Estimates, from a fitted model

For each compound: ML-estimated formation enthalpy [eV/atom]; ML-estimated volume per atom [Å³]
Th2O = -1.96, 22
Th₅Si₃ = -0.72, 26
PuS₂ = -1.86, 21
PaI₅ = -1.01, 43
NaAcF₄ (P-6, No. 174) = -4.03, 14.8
Rb₂Ac₃Fe₂Cl₁₇ = -2.16, 28
Gd₃PaI₁₄ = -1.41, 42
Th₃Au₅ = -0.73, 23
ThTl9V3Se14 = -0.65, 29